{"formula": "Si₁₁H₁₂FIN₄O₃", "sg": "P1", "xc": "ML-r2SCAN+rVV10 shifted to the HSE06 gap", "static index of refraction (electronic only)": 1.85}
{"formula": "Ca₅Cu₂Ge", "sg": "I4/mcm", "xc": "ML-r2SCAN meta-GGA", "Debye-averaged speed of sound [km/s]": 2.75}